Machine-learning estimates for known or invented materials (not simulated directly)

ML-r²SCAN with HSE06 band edges run on Zn/ZnO(000-1) (remark: this method failed a lab check) finished: electron barrier = -0.07 eV